Machine-learning estimates, not calculations

* Fm-3m Pt(110) on R-3m Al4C3(0001): surrogate r²SCAN+rVV10 (remark: this method failed a lab check: work of separation) interface separation energy 2.89 J/m²
* I4/mmm TiAl3(001) on P4/mmm TiAl(110): surrogate r²SCAN+rVV10 interface separation energy 3.16 J/m²